Surrogate-model predictions

When Sc2O2S(0001)/NaInSe2(01-12) is calculated with ML-predicted r2SCAN+rVV10, the work of separation (WoS) is 0.22 J/m^2.